These calculated values have been blurred a little, so none is exact.

Result for In_Ge or In_Si at the Si0.5Ge0.5/Ge(001) heterointerface (sheet concentration of 1.55×10¹⁴ atoms/cm²) (remark: the alloy is an ordered stand-in), approximate HSE06 hybrid DFT level, site energy inside Si0.5Ge0.5 with respect to that inside Ge: about 0.2 eV.
Within the approximate HSE06 hybrid DFT approximation, the binding energy E_b (neutral defects, energy released on pairing) for C on O's site next to N on O's site in alpha-quartz SiO2 (P3221) takes the value 2.68 eV.
Property: binding energy E_b (neutral defects, energy released on pairing); system: Ga on Si's site next to Sn on Ge's site in zinc-blende SiGe (F-43m, an ordered alloy) (remark: Sn_Ge(0) can rearrange into a lower defect); approximate HSE06 hybrid DFT value: about -0.22 eV.
Within approximate dielectric-dependent hybrid + SOC, the barrier height for electrons going from KNbO3 to Ba0.5Sr0.5Hf0.75Ti0.25O3 for KNbO3/Ba0.5Sr0.5Hf0.75Ti0.25O3, (001) orientation, at the in-plane lattice constant of Ba0.5Sr0.5Hf0.75Ti0.25O3 (remark: this method failed a lab check: barrier for electrons) comes to about 1.52 eV.
